Surrogate-model predictions

Crystal; Space group; Case; Functional; Remark; Result
Si (silicon); -; oxygen interstitial paired with the chromium interstitial (Oᵢ–Crᵢ); ML-hybrid DFT (HSE06); -; binding energy for EF = Ev + Eg/2 (isolated defects minus complex) 0.53 eV
monoclinic gallium(III) oxide; -; hydrogen interstitial paired with a substitutional molybdenum impurity at the gallium site (Hᵢ–Mo(Ga)); ML-predicted hybrid DFT (HSE06); shallow levels aren't counted; ε(4+/3+) − Ev 1.08 eV
rutile germania; P4₂/mnm; substitutional silicon impurity at the germanium site paired with a substitutional carbon impurity at the oxygen site (Si(Ge)–C(O)); ML-estimated hybrid DFT (HSE06); -; binding energy for (C(O)-Si(Ge))⁶⁺ from C(O)⁶⁺ + Si(Ge)⁰ (isolated defects minus complex) 0.42 eV
4H-silicon carbide; P6₃mc; vacancy-mediated chlorine diffusion on the carbon sublattice, +1 charge state; surrogate DFT (r2SCAN); -; migration barrier 4.18 eV
ZnO (zinc oxide); -; substitutional nitrogen impurity at the oxygen site paired with a substitutional fluorine impurity at the oxygen site (N(O)–F(O)); estimated hybrid DFT (HSE06); shallow levels aren't counted; ε(4+/+) − Ev 0.04 eV
ZrSiO₄ (zirconium silicate); I4₁/amd; substitutional selenium impurity at the oxygen site paired with a substitutional arsenic impurity at the zirconium site (Se(O)–As(Zr)); surrogate hybrid DFT (HSE06); -; binding energy for (As(Zr)-Se(O))²⁺ from As(Zr)⁺ + Se(O)⁺ (isolated defects minus complex) 0.55 eV
Ge (germanium); -; oxygen interstitial paired with a substitutional sulfur dopant (Oᵢ–S(Ge)); ML-estimated hybrid DFT (HSE06); shallow levels aren't counted; ε(2+/+) − Ev 0.28 eV
α-aluminum oxide; R3̄c; substitutional yttrium impurity at the aluminum site paired with a substitutional hafnium impurity at the aluminum site (Y(Al)–Hf(Al)); estimated hybrid DFT (HSE06); -; binding energy for (Hf(Al)-Y(Al))²⁺ from Hf(Al)⁺ + Y(Al)⁺ (isolated defects minus complex) -0.1 eV
InGaZnO₄ (IGZO); P2/m; substitutional zirconium impurity at the zinc site paired with a substitutional niobium impurity at the gallium site (Zr(Zn)–Nb(Ga)), alloy in an ordered configuration; ML-estimated hybrid DFT (HSE06); -; binding energy for (Nb(Ga)-Zr(Zn))²⁺ from Nb(Ga)²⁺ + Zr(Zn)²⁺ + 2 e⁻ (isolated defects minus complex) -0.66 eV
AlN (aluminum nitride); -; substitutional magnesium impurity at the aluminum site paired with a substitutional indium impurity at the aluminum site (Mg(Al)–In(Al)); surrogate hybrid DFT (HSE06); shallow levels aren't counted; acceptor ionization energy (0/-) 0.73 eV
ZnSe (zinc selenide); -; phosphorus diffusing interstitially, +1 charge state; ML-predicted DFT (r2SCAN); -; migration barrier 0.79 eV
HfO₂ (hafnia); Pca2₁; oxygen interstitial paired with a substitutional copper impurity at the hafnium site (Oᵢ–Cu(Hf)); ML-predicted hybrid DFT (HSE06); shallow levels aren't counted; ε(+/0) − Ev 1.18 eV